Surrogate-model predictions

1. diamond cubic Si (Fd-3m), H_i-Fe_i complex: surrogate HSE06 pair binding energy for neutral pair from neutral constituents (energy released on pairing) 1.61 eV
2. monoclinic HfO2 (P21/c), Fe_Hf-Al_Hf complex: surrogate HSE06 pair binding energy for neutral pair from neutral constituents (energy released on pairing) 0.67 eV